Formula & Symmetry & Case & Theory & Remark & Charge-state transition level (+1/0) referenced to the VBM [eV] \\
\hline
RbMg$_2$(HPO$_4$)(PO$_4$) & P$\bar{1}$ & Rb self-interstitial ($\mathrm{Rb_{i}}$) & ML-r2SCAN with HSE06 band edges & further charges may be stable & 5.80 \\
HfO2 & Pnma & F on O's site & ML-DD-RSH-CAM & further charges may be stable & 5.74 \\
La$_2$Cu$_2$O$_2$TeS & P4mm & substitutional Zr impurity at the La site ($\mathrm{Zr_{La}}$) & ML-DD-RSH-CAM & further charges may be stable & 1.87 \\
CaMgP$_2$O$_7$ & P$\bar{1}$ & substitutional Ge impurity at the O site ($\mathrm{Ge_{O}}$) & ML-HSE06 hybrid DFT & further charges may be stable & 3.39 \\
GaSi4H3Se & P21/m & F on Se's site & ML-HSE06 hybrid DFT & further charges may be stable & 1.16 \\
Bi$_2$CuAlS$_5$ & Pnma & substitutional Cl impurity at the S site ($\mathrm{Cl_{S}}$) & ML-r2SCAN with HSE06 band edges & further charges may be stable & 1.55 \\
TlScZr$_2$Se$_6$ & P$\bar{3}$1m & Zr on the Sc site ($\mathrm{Zr_{Sc}}$) & ML-HSE06 hybrid DFT & further charges may be stable & 1.16 \\
SrSeO$_3$ & P2$_1$/m & substitutional F impurity at the O site ($\mathrm{F_{O}}$) & ML-DD-RSH-CAM & further charges may be stable & 3.67 \\
orthorhombic perovskite YScO$_3$ & - & substitutional Cl impurity at the O site ($\mathrm{Cl_{O}}$) & ML-HSE06 hybrid DFT & further charges may be stable & 5.59 \\
AlP & F-43m & Se on P's site & ML-HSE06 hybrid DFT & further charges may be stable & 2.30 \\
AgCd$_2$AlS$_4$ & I$\bar{4}$2m & substitutional Mg impurity at the Al site ($\mathrm{Mg_{Al}}$) & ML-HSE06 hybrid DFT & further charges may be stable & 0.05 \\
Mg$_3$N$_2$ & Ia$\bar{3}$ & substitutional Sc impurity at the Mg site ($\mathrm{Sc_{Mg}}$) & ML-HSE06 hybrid DFT & further charges may be stable & 2.71 \\
MgAs2 & P43212 & Si on As's site & ML-DD-RSH-CAM & further charges may be stable & 0.41 \\
Ge3TeSe2 & P3m1 & N on Ge's site & ML-HSE06 hybrid DFT & further charges may be stable & 0.12 \\
TbBi2O4Br & P4/mmm & Zn on Bi's site & ML-r2SCAN with HSE06 band edges & further charges may be stable; 4f levels left out & 0.30 \\
Ba2GeSiAs4 & I-4 & Ge on Ba's site & ML-r2SCAN+rVV10 with HSE06 band edges & further charges may be stable & 0.02 \\
β-Cu$_2$As$_2$O$_7$ & - & vacancy on the O sublattice ($\mathrm{V_{O}}$) & ML-r2SCAN with HSE06 band edges & further charges may be stable & 1.40 \\
TlLuP$_2$S$_6$ & P2$_1$ & P self-interstitial ($\mathrm{P_{i}}$) & ML-r2SCAN+rVV10 with HSE06 band edges & further charges may be stable & 1.59 \\
CaZrN$_2$ & P4/nmm & substitutional La impurity at the Ca site ($\mathrm{La_{Ca}}$) & ML-HSE06 hybrid DFT & further charges may be stable & 2.07 \\
Ta$_4$Co$_5$As$_5$ & I$\bar{4}$ & substitutional S impurity at the As site ($\mathrm{S_{As}}$) & ML-DD-RSH-CAM & further charges may be stable & 1.73 \\
Pd(NO$_3$)$_2$ & P2$_1$/c & Li interstitial ($\mathrm{Li_{i}}$) & ML-HSE06 hybrid DFT & further charges may be stable & 1.87 \\
Bi$_2$P$_4$O$_{13}$ & C2/c & Li interstitial ($\mathrm{Li_{i}}$) & ML-r2SCAN with HSE06 band edges & further charges may be stable & 4.76 \\
MnScInS$_3$ & Pnma & In on the Mn site ($\mathrm{In_{Mn}}$) & ML-HSE06 hybrid DFT & further charges may be stable & 0.70 \\
Ba$_2$HfO$_4$ & I4/mmm & substitutional F impurity at the O site ($\mathrm{F_{O}}$) & ML-r2SCAN with HSE06 band edges & further charges may be stable & 4.88 \\
Te2Se & P63mc & Br on Se's site & ML-HSE06 hybrid DFT & further charges may be stable & 0.80 \\
Ca$_4$As$_2$Te & Fd$\bar{3}$m & As on the Te site ($\mathrm{As_{Te}}$) & ML-HSE06 hybrid DFT & further charges may be stable & 0.26 \\
PS$_2$F & Pmmm & F on the S site ($\mathrm{F_{S}}$) & ML-DD-RSH-CAM & further charges may be stable & 1.57 \\
CdZnS2 & P-4m2 & Al on Zn's site & ML-r2SCAN with HSE06 band edges & further charges may be stable & 2.51 \\
MgSeO$_4$ & Cmcm & substitutional Cl impurity at the O site ($\mathrm{Cl_{O}}$) & ML-HSE06 hybrid DFT & further charges may be stable & 2.79 \\
K$_2$PtSe$_2$ & Cmc2$_1$ & Pt on the K site ($\mathrm{Pt_{K}}$) & ML-HSE06 hybrid DFT & further charges may be stable & 0.54 \\
Cd$_4$TeSe$_3$ & Pmm2 & substitutional Fe impurity at the Cd site ($\mathrm{Fe_{Cd}}$) & ML-r2SCAN+rVV10 with HSE06 band edges & further charges may be stable & 0.45 \\
Ag4P2S7 & C2/c & As on S's site & ML-HSE06 hybrid DFT & further charges may be stable & 0.28 \\